Machine-learning estimates, not calculations

According to ML-estimated HSE06, the complex formed by substitutional N on the O site and substitutional Sc on the Hf site in monoclinic HfO$_2$ (P2$_1$/c) has a binding energy of the complex for (N$_{O}$-Sc$_{Hf}$) (q = +1) from N$_{O}$ (q = +2) + Sc$_{Hf}$ (q = -1) (positive = bound) of 0.81 eV.
At the estimated HSE06 level, the complex formed by substitutional Ga on the Si site and a Cl interstitial in 4H-SiC (P6$_3$mc) shows a binding energy of the complex for (Ga$_{Si}$-Cl$_{i}$) (q = 0) from Ga$_{Si}$ (q = -1) + Cl$_{i}$ (q = +1) (positive = bound) of 0.83 eV.
At the ML-estimated HSE06 level, the complex formed by substitutional B on the Al site and substitutional Se on the O site in theta-Al$_2$O$_3$ shows a binding energy of the complex for (B$_{Al}$-Se$_{O}$) (q = +1) from B$_{Al}$ (q = 0) + Se$_{O}$ (q = +1) (positive = bound) of 1.17 eV.
According to estimated HSE06, the complex formed by a Cu interstitial and a N interstitial in Si has a binding energy of the complex for neutral pair from neutral constituents (positive = bound) of 1.65 eV.
According to estimated HSE06, the complex formed by substitutional F on the N site and substitutional Zr on the Ga site in GaN (remark: shallow levels aren't counted) has a transition level (3+/1+) below E$_c$ of 1.31 eV.
According to estimated HSE06, the complex formed by substitutional Mg on the Si site and a C interstitial in quartz (SiO$_2$) (P3$_2$21) (remark: shallow levels aren't counted) has an acceptor level (0/1-) above E$_v$ of 3.74 eV.